Estimates, from a fitted model

OK so Zn0.9Fe0.1S has an ML-estimated bulk modulus B of 70 gigapascals.
CoTe (cobalt(II) telluride), ML-estimated bulk modulus K: 110 GPa (RT)
We note that Ge0.98Ga0.02Se has an ML-estimated incompressibility of 105 GPa.
Worth remembering: Sc0.2Mn4.8Ge3 has an ML-estimated bulk modulus of 102 gigapascals.